Estimates, from a fitted model

ML-estimated bulk modulus [gigapascals]
Bi2F4S: 44.4
Ge2I2O3 [R-3]: 19.6
NdB2: 142
Ba2CaCu2(EuO4)2: 108
SrZn2In9: 44.7
LuCo: 100
Ti3AlBNb: 148
Li1.95K0.05VSiO5: 97
EuIr2 [No. 227]: 175
Ba0.42Ni4Sb2.99Sn9.01: 85
HfAs2C: 120
Co2Te3: 69
Al1.9Eu0.1Cu [I4/mcm]: 108
HfFe4P12: 160
Mg3Ru6O11 [No. 164]: 172
FSb2: 35.5
ErScO3: 177
In6Si3Sn2S5: 43.3
Tb2Ge7Co12: 155
Pt0.8P0.2: 235
Ce4Te3O4: 68
LaBSe3: 49.1
Ce0.08Pr0.92 [P63/mmc]: 29.0
Ca2TiGeO6: 178